monolayer WSi2N4 on Td-WTe2
functional: ML-r2SCAN+rVV10 with HSE06 band edges
remark: this method failed a lab check
n-SBH: 1.6 eV

bilayer LuAgP2Se6
functional: ML-r2SCAN+rVV10
remark: this method failed a lab check
work of separation W_sep: 0.26 J/m2

tetragonal Ag2Rb2Se4Zr (P42/mcm)
functional: ML-r2SCAN+rVV10
estimated band gap Eg: 2.1 eV

interface of GaAs with Al0.6875Ga0.3125P grown on Al0.25Ga0.75P(110)
functional: ML-HSE06+SOC
remark: this method failed a lab check
Ev(first layer) - Ev(second layer): 1.2 eV

tetragonal PRb2SbYb2 (P4mm)
functional: ML-r2SCAN+rVV10
formation energy from the elements: -0.9 eV atom⁻¹

monoclinic Al3CdMg2Sb3Te3 (C2/c)
functional: ML-r2SCAN+rVV10
B0: 45 GPa

TiIr3H (Pmmm)
functional: ML-r2SCAN
formation energy from the elements: -0.6 eV atom⁻¹

trigonal CrLiO6Te2 (P3), 300 K
functional: ML-r2SCAN+U
lattice thermal conductivity without isotope scattering: 4 W m⁻¹ K⁻¹

Pm-3m PdCu3(100) on F-43m GaP(110)
functional: ML-r2SCAN+rVV10
remark: this method failed a lab check
W_sep: 2.2 J/m2

trigonal AlCrO3 (P-31m), missing O atom (VO)
functional: ML-DD-RSH-CAM
remark: further charges may be stable
acceptor ionization energy (0/−): 5.7 eV

amorphous Si–Ti–O (21 at.% Si, 12.3 at.% Ti and 66.7 at.% O)
functional: ML-r2SCAN+rVV10
remark: a learned potential made the glass
mass density (ρ): 2.6 g/cm³

hexagonal EuPt5 (P6/mmm), (10-10) face
functional: ML-r2SCAN
ΔE_ads(CO) at the r²SCAN level: -2.3 eV

tetragonal AlGaGe2Sr (P4/mmm), (201) face
functional: ML-r2SCAN
electron work function: 3.7 eV

YPt2 on 4H-SiC(000-1)
functional: ML-r2SCAN with HSE06 band edges
remark: this method failed a lab check
n-SBH: 1.1 eV

orthorhombic CaF7Li5 (Cmcm), (130) face
functional: ML-r2SCAN+D4
ionization potential (IP): 7.4 eV

a-Ti-Si-Se-Te (21 at.% Si, 16 at.% Se and 6 at.% Te, balance Ti)
functional: ML-r2SCAN+rVV10
remark: a learned potential made the glass
E: 113 GPa

Tl4Cu2GeBi2AtI6 (P-1)
functional: ML-r2SCAN+rVV10
estimated band gap Eg: 0.7 eV

Zn (0001) in contact with WO3 (001)
functional: ML-r2SCAN+rVV10 with HSE06 band edges
n-SBH: 0.3 eV

Ag3B6H12S4I (R-3)
functional: ML-r2SCAN
conduction-band effective mass: 0.8 m₀

hexagonal CaLaSi (P-62m)
functional: ML-r2SCAN
B0: 48 GPa

triclinic MnS6Ti2 (P-1), (100) face
functional: ML-r2SCAN
ionization potential (IP): 6.2 eV

triclinic Al2As4KS10Tl (P1)
functional: ML-r2SCAN
conduction-band effective mass: 1.3 m₀

hexagonal La3Sr4Te (P63/mmc), (0001) face
functional: ML-r2SCAN
specific surface energy: 0.5 J/m2

monoclinic CuEr2RbS4 (C2), 300 K
functional: ML-r2SCAN
lattice thermal conductivity without isotope scattering: 2.1 W m⁻¹ K⁻¹

cubic AsBe8Pd7 (Pm-3m)
functional: ML-r2SCAN
B0: 172 GPa

monoclinic CHf4Ti (P21/c)
functional: ML-r2SCAN
B0: 129 GPa

orthorhombic ordered InAs0.25P0.75 (Amm2), P-on-In antisite (PIn)
functional: ML-HSE06
remark: further charges may be stable
charge-state transition level (+/0) referenced to the VBM: 1.0 eV

trigonal barium metaniobate (P-31m), (0001) face, from the bulk band edges
functional: ML-r2SCAN
ionization potential (IP): 4.7 eV

P-421c Pd4S(001) on P63mc GaN(11-20)
functional: ML-r2SCAN+rVV10 with HSE06 band edges
remark: this method failed a lab check
n-SBH: 1.5 eV

tetragonal La3LuO6 (P42/ncm)
functional: ML-HSE06
estimated band gap Eg: 5.0 eV

interface of In0.75Ga0.25As0.5625P0.4375 with In0.375Al0.625As0.875Sb0.125 grown on In0.625Al0.375As(001)
functional: ML-HSE06+SOC
remark: this method failed a lab check
Ec(second layer) - Ec(first layer): 0.6 eV

WSe2 (0001) contacted by WSi2 (110)
functional: ML-r2SCAN+rVV10 with HSE06 band edges
remark: this method failed a lab check
n-SBH: 0.5 eV